formula	symmetry	system	theory	remark	result
Ge5Sb2Te5	P3m1, No. 156	-	ML-r²SCAN+rVV10	-	shear modulus 25.1 GPa
Sr2TeS	R-3m	-	ML-DFT (r2SCAN)	-	mean electron mass 0.40 electron masses
Sb2AsS2(20-1) (C2/m)/Na2HgO2(001) (I4/mmm) heterojunction	-	-	ML-r²SCAN+rVV10 with HSE06 band edges	-	valence offset (film less substrate) 1.00 eV
CuSbS2(001) (Pnma)/AlInN2(100) (Pmc21) [wurtzite (11-20)] heterojunction	-	-	ML-r²SCAN+rVV10 with HSE06 band edges	-	valence offset (film less substrate) 0.92 eV
Tl2Cd5Te8	I-4m2	interstitial Cd	ML-r²SCAN+rVV10 with HSE06 band edges	further charges may be stable	transition level above valence band (+1/0) 0.91 eV
O8PdSiSr4	Cc, No. 9	substitutional boron on the silicon site, Δμ at the growth limit of lowest defect ΔHf	ML-r²SCAN with HSE06 band edges	further charges may be stable	formation energy with Fermi level in mid gap 0.34 eV
(HfO2)0.448(PbO)0.402(Ta2O5)0.149 glass	-	-	ML-DFT (r2SCAN)	a learned potential made the glass	static dielectric constant 20.6
InP0.6875As0.3125–Al0.1875In0.8125P heterointerface on a (001) In0.77Ga0.23P substrate	-	-	ML-HSE06 + spin-orbit coupling	this method failed a lab check	electron barrier from the first layer into the second 0.42 eV
IrPoSi	P21/c, No. 14	Vac_Po migration, path: the easiest	ML-HSE06 on a learned potential's paths	-	migration barrier 1.96 eV
Ho3Na7Nb2O12Sb(12-1) surface	P-1, No. 2	-	ML-DFT (r2SCAN)	-	surface energy 0.69 J/m²
(La2O3)0.515(TiO2)0.439(SiO2)0.045 glass	-	-	ML-r²SCAN+rVV10	a learned potential made the glass	formation energy -3.65 eV/atom
Bi4Ca3Hg5Mg2Sn6(10-11) surface	R-3m, No. 166	-	ML-DFT (r2SCAN)	-	work function 4.11 eV
As3B4Si	P-43m, No. 215	-	ML-DFT (r2SCAN)	-	bulk modulus 137 GPa
BaBiCs3Te3Zr	P21/c, No. 14	-	ML-DFT (r2SCAN)	-	electronic permittivity 4.70
Se2SnSr	Pmc21, No. 26	-	ML-r²SCAN+rVV10	-	mean electron mass 0.258 electron masses
Mn2S4Ta	I4/mmm, No. 139	-	ML-hybrid DFT (HSE06)	-	predicted band gap 0.00 eV
Mn2PtAl	I4/mmm	-	ML-DFT (r2SCAN)	-	energy of formation -0.65 eV per atom
LaS(100) (Fm-3m)/CuGaSe2(110) (I-42d) interface	-	-	ML-r²SCAN+rVV10 with HSE06 band edges	this method failed a lab check	electron barrier 0.41 eV
(Bi2O3)0.351(ZrO2)0.419(HfO2)0.23 glass	-	-	ML-DFT (r2SCAN)	a learned potential made the glass	static dielectric constant 24.7
Mn2SnGe	P21	-	ML-DFT (r2SCAN)	-	energy of formation 0.01 eV per atom
OsFe deposited on amorphous Al2O3	-	-	ML-DFT (r2SCAN)	a learned potential made the glass	unrelaxed work of separation 1.84 J/m²
RhAg4	R-3m	(0001) surface	ML-DFT (r2SCAN)	-	work function 4.46 eV
Ti4PdNb2	I4/mcm	neutral Ti vacancy, Ti-rich	ML-DFT (r2SCAN)	-	defect formation energy 2.36 eV
MgO	Fm-3m, No. 225	substitutional lithium on the magnesium site	ML-DD-RSH-CAM	further charges may be stable	transition level above valence band (0/-1) 1.84 eV
4H-SiC(000-1) with a Zr2Ag overlayer	-	-	ML-DFT (r2SCAN)	-	interface energy 1.00 J/m²
O12SU2W	Amm2, No. 38	-	ML-r²SCAN+U	-	energy of formation -2.52 eV per atom
Si0.54Al0.24Hf0.14Ti0.08O0.497N0.922 glass	-	-	ML-r²SCAN+rVV10	a learned potential made the glass	density 4.20 g/cm³
Sc2Se3	C2/m, No. 12	substitutional vanadium on the scandium site	ML-hybrid DFT (HSE06)	further charges may be stable	transition level above valence band (+1/0) 0.01 eV
C18H16BrNO4	P21, No. 4	-	ML-r²SCAN+rVV10	-	mean electron mass 9.2 electron masses
AsC2Se3Y6	C2/m, No. 12	-	ML-DFT (r2SCAN)	-	shear modulus 66 GPa
BaO11SbTaV2	I4/mmm, No. 139	-	ML-r²SCAN+D4	-	predicted band gap 2.53 eV
ordered Cd0.8Mg0.2S	I-4, No. 82	sulfur interstitial	ML-hybrid DFT (HSE06)	further charges may be stable	transition level above valence band (+1/0) 0.59 eV